{"compound": "Sr2PdCu3Sb4", "space_group": "P-4m2", "method": "ML-r2SCAN", "hydrostatic bulk modulus [GPa]": 71}
{"compound": "La2Sc2Ge2Bi", "space_group": "I4/mmm", "method": "ML-r2SCAN", "hydrostatic bulk modulus [GPa]": 63}
{"compound": "La5SSe4", "space_group": "C2/m", "method": "ML-r²SCAN+rVV10", "hydrostatic bulk modulus [GPa]": 76}
{"compound": "SnCr2Ti2", "space_group": "Pmma", "method": "ML-r2SCAN", "hydrostatic bulk modulus [GPa]": 94}